La<sub>2</sub>Au<sub>6</sub>Si<sub>3</sub> in No. 141
functional: ML-r²SCAN
reflectance at 633 nm: 51.5 %